Surrogate-model predictions

* VN(100)/TiAl(110) interface: surrogate r2SCAN+rVV10 work of separation W_sep 3.1 J/m²
* TiAl(001)/Sr₃P₂O₈(01-12) interface: surrogate r2SCAN+rVV10 (remark: this method failed a lab check: work of separation) work of separation W_sep 1.1 J/m²
* P4/mbm Mo3B2(110) on Fm-3m K2S(110): surrogate r2SCAN+rVV10 (remark: this method failed a lab check: work of separation) work of separation W_sep 1.1 J/m²
* Li(110)/NbPd₃(001) interface: surrogate r2SCAN+rVV10 work of separation W_sep 2.6 J/m²